Surrogate-model predictions

TaMoN(001) deposited on NbRh3(100) by ML-predicted r²SCAN+rVV10 → work of separation 2.81 J/m²